Estimated by a model fitted to DFT

- TaN(101̄1) (P6̄m2)/Co₂MnGa(110) (Fm3̄m) interface: ML-estimated r²SCAN+rVV10 work of separation 4.3 J/m²
- SnSe₂(0001) (P3̄m1)/ZnS(111)A (F4̄3m) interface: ML-estimated r²SCAN+rVV10 work of separation 0.3 J/m²
- film of Zr(0001) on Bi₂O₃(010): ML-estimated r²SCAN+rVV10 (remark: this method failed a lab check: a work of adhesion's change between two substrates) work of separation 3.6 J/m²
- Fm-3m Pt(100) on Pm-3m Ti3InN(100): ML-estimated r²SCAN+rVV10 work of separation 5.2 J/m²